Estimates, from a fitted model

Product: LaPdTh
ML-estimated volume per atom: 27.7 Å^3